Estimates from a network trained on simulations for possibly hypothetical materials (not simulated directly).

## EuTi6Al11Fe4Cu (No. 139)
ML-DFT-r2SCAN results
reflectance (550 nm): 51.4 %

## Pt12Al3Sb (P4/mmm)
ML-DFT-r2SCAN results
reflectance (550 nm): 62.0 %